Na₃AsOS₃(010) surface (space group #36), from the bulk band edges
functional: ML-HSE06
ionization energy: 5.98 eV

ScP/N-terminated diamond (100) interface
functional: ML-r2SCAN with HSE06 band edges
remark: this method failed a lab check
n-type barrier height: 3.45 eV

Pd (001)/B-terminated ScB₂ (112̄1)
functional: ML-r2SCAN+rVV10
remark: this method failed a lab check
W_sep: 4.54 J/m^2

KMgPO₄·H₂O (space group #7)
functional: ML-r²SCAN
predicted bandgap energy: 5.67 eV

Zn₂Ge₃O₈ (space group #147)
functional: ML-r²SCAN
remark: without LO-TO splitting
ω_max(Γ): 761 1/cm

BiSbO4 (space group Cm), (010) surface, from the bulk band edges
functional: ML-HSE06
ionization energy: 7.72 eV

AlVO(BO₃) (space group #62), (100) facet, from the bulk band edges
functional: ML-r²SCAN
ionization energy: 3.50 eV

Cr5Ta (space group Cmmm)
functional: ML-HSE06
predicted bandgap energy: 0.00 eV

Re(0001) on HfO2(100) (polar orthorhombic hafnia structure)
functional: ML-r2SCAN+rVV10
remark: this method failed a lab check
W_sep: 1.76 J/m^2

Sr2Al2O5 (space group Ima2), Cl on O's site
functional: ML-r2SCAN with HSE06 band edges
remark: further charges may be stable
(+1/0) charge transition level above the VBM: 4.02 eV

Ca₂Ge(010) surface (space group #62), from the bulk band edges
functional: ML-HSE06
ionization energy: 3.19 eV

AsSe (space group #51)
functional: ML-r2SCAN+rVV10
formation energy from the elements: -0.03 eV/atom